ScB2 on a 4H-SiC(000-1) substrate / ML-r2SCAN with HSE06 band edges (remark: this method failed a lab check) / electron barrier: 0.75 eV